# Output of a DFT surrogate for known or invented materials (not simulated directly)

| Compound | Symmetry | Functional | Electronic permittivity |
|---|---|---|---|
| SrLa2O4 | Fd-3m | ML-r²SCAN | 3.65 |